Compound	Symmetry	Functional	Result
Al2 Co1 Ta1	P4/mmm	ML-r²SCAN	Drude plasma frequency 4.42 eV
(CH$_{3}$Cl)$_{2}$(Cl$_{2}$)	P2$_{1}$/c	ML-r²SCAN	hole eff. mass 5.4 m_e